A fitted model's guesses.

Compound  Symmetry  Theory  vm [km/s]
CsO3  I4/mcm  ML-r2SCAN  1.57
La2Pd7  P-31m  ML-r2SCAN  2.15
Y5Ni2O12  C2/m  ML-r2SCAN+U  4.16
Sr3TmFe4O11  P2_1/m  ML-r2SCAN+U  3.98
Y2NiC2  C2/m  ML-r2SCAN  3.49
La4AsTe3  Pm-3m  ML-r2SCAN+rVV10  2.49
CoZrZn2Cu  Amm2  ML-r2SCAN  2.95
Cs2RuO3(OCu)2  P2_12_12_1  ML-r2SCAN  1.92
CaNi5  P6/mmm  ML-r2SCAN  3.52
TaAuTe4  P2/m  ML-r2SCAN  1.62
Ti8AlGa2Ag  P4/mcc  ML-r2SCAN  3.57
Sr3ScMg4  P4/mmm  ML-r2SCAN  2.74